Estimated by a model fitted to DFT

Within ML-predicted r2SCAN+rVV10, P213 PtAl(110) on P21/c Pt5Se4(001) is found to have an interface separation energy of 1.86 J/m².

a rock-salt TbN(100)/rhombohedral LaAlO3(01-12) junction was studied in ML-predicted r2SCAN+rVV10, where its interface separation energy equals 1.17 J/m².